NiIn2 in #225 by ML-PBEsol + SOC -> phonon-limited resistivity at 300 K 5.3 μΩ cm